According to ML-r²SCAN+rVV10 with HSE06 band edges, tetragonal WSi2 (001) on rhombohedral Al2O3 (0001), fit 2 (remark: this method failed a lab check) has a barrier height Φ_Bn of 4.27 eV. According to ML-r2SCAN meta-GGA, Mg5Ta2O10 in Ama2, orthorhombic has a bulk modulus B of 137 GPa. According to ML-RPBE, a (110)-oriented Mn2TaGa surface in Fm-3m, cubic has a CO adsorption energy using the revised PBE functional of Hammer, Hansen and Nørskov of -1.85 eV. At the ML-r²SCAN with HSE06 band edges level, an IrO2/H-terminated diamond (110) Schottky junction (remark: this method failed a lab check) shows a barrier height Φ_Bn of 4.91 eV. At the ML-HSE06 hybrid DFT level, NaDyS2 in R-3m, rhombohedral (remark: 4f levels left out) shows an estimated band-gap energy of 3.19 eV. At the ML-r²SCAN+U and HSE06 level, Li4NiTeO6 in P-1, triclinic shows an optical dielectric constant of 3.36. At the ML-r²SCAN+rVV10 level, cubic TiN (100) on orthorhombic Cu3Ge (100) (remark: this method failed a lab check) shows an ideal work of separation (W_sep) of 1.44 J/m2. According to ML-r2SCAN meta-GGA, Nb2O5 in Im-3m (remark: without LO-TO splitting) has a highest optical phonon frequency at Γ of 850 cm^-1. At the ML-r2SCAN meta-GGA level, the (10-1) surface of Mg2Si2SbP3 in C2 shows an E_vac − E_VBM of 5.26 eV. According to ML-r2SCAN meta-GGA, largely disordered WPt on amorphous HfO2 with 4.5 O/nm² between them (remark: a learned potential made the glass) has an unrelaxed work of separation of 2.99 J/m2. According to ML-HSE06 hybrid DFT, Zn3OF4 in Cc, monoclinic has an estimated band-gap energy of 3.83 eV. According to ML-r2SCAN meta-GGA, a-HfSiO4 covered by V (remark: a learned potential made the glass; this method failed a lab check) has an effective metal work function of 4.08 eV. According to ML-RPBE, the (111) surface of Sr2Ir in Pnma has a CO adsorption energy using the revised PBE functional of Hammer, Hansen and Nørskov of -2.16 eV. According to ML-r²SCAN+rVV10, ordered Ba0.2Ca0.8S in Imm2, orthorhombic has an electron effective mass of 0.50 m₀. According to ML-r²SCAN+rVV10 with HSE06 band edges, the tetragonal SrHCl (001)/cubic MgAl2O4 (110) heterointerface has a band offset VBM(SrHCl) − VBM(MgAl2O4) of 1.06 eV. According to ML-r2SCAN meta-GGA, a Rh/ZnTe (001) Schottky junction has an interface energy of 0.86 J/m2. At the ML-r²SCAN+rVV10 with HSE06 band edges level, the orthorhombic Y3TaO7 (100)/trigonal Mg3Nb6O11 (11-20) heterointerface shows a band offset VBM(Y3TaO7) − VBM(Mg3Nb6O11) of -3.37 eV. At the ML-r²SCAN+rVV10 level, Ca2Si2Se5 in Cmcm shows an effective mass (holes) of 1.39 m₀. At the ML-r²SCAN with HSE06 band edges level, a ScCo/AlSb (110) Schottky junction (remark: this method failed a lab check) shows a barrier height Φ_Bn of 0.77 eV. According to ML-DFT (PBEsol), Sr6CoAg2Rh3C3 in P312, trigonal has a shear modulus of elasticity of 27.1 GPa. At the ML-r²SCAN+rVV10 level, a (111)-oriented Ba2Ni2Cu surface in Cmce, orthorhombic shows a surface energy per unit area of 0.59 J/m2. At the ML-r2SCAN meta-GGA level, a-SiO2 covered by largely disordered Sc3Y (remark: a learned potential made the glass; this method failed a lab check) shows an effective metal work function of 3.19 eV. According to ML-r²SCAN with HSE06 band edges, an OsB2/ZnSe (110) Schottky junction (remark: this method failed a lab check) has a barrier height Φ_Bn of 0.72 eV. According to ML-r2SCAN meta-GGA, the (20-3) surface of Hf5Co2 in C2/m has a vacuum work function of 3.77 eV. According to ML-r²SCAN+rVV10, rhombohedral Sb2Te3 (0001) on monoclinic YNbO4 (010) (remark: this method failed a lab check) has an ideal work of separation (W_sep) of 0.30 J/m2. According to ML-r2SCAN meta-GGA, BaAu3Si in R3m, rhombohedral has an electron-phonon resistivity at 300 K of 49 micro-ohm cm. According to ML-r2SCAN meta-GGA, a (10-10)-oriented Ag2LaAlO4 surface in P-3m1, trigonal has an E_vac − E_VBM of 4.93 eV. According to ML-HSE06 + SOC, the interface of In0.625Ga0.375As0.5625Sb0.4375 with InAlAs (In content 68.75%) grown on GaSb(001) (remark: this method failed a lab check) has a band offset CBM(In0.6875Al0.3125As) − CBM(In0.625Ga0.375As0.5625Sb0.4375) of 0.11 eV. According to ML-r2SCAN meta-GGA, GdCdAsO in P4/nmm, tetragonal has a bulk modulus B of 75 GPa. According to ML-r²SCAN+rVV10, cubic Gd2Sn2O7 (110) on orthorhombic NiB (010) (remark: this method failed a lab check) has an ideal work of separation (W_sep) of 1.08 J/m2. At the ML-r2SCAN meta-GGA level, Sr2Ir15Zn2 in R-3m, rhombohedral shows a bare plasma frequency ω_pl of 3.05 eV. At the ML model of a dielectric-dependent hybrid + SOC level, the interface of β-Al0.75In0.25GaO3 with β-(Al0.25Ga0.75)2O3 grown on β-In0.25Ga1.75O3(010) (remark: this method failed a lab check) shows a band offset CBM(β-Al0.5Ga1.5O3) − CBM(β-Al0.75In0.25GaO3) of -0.08 eV.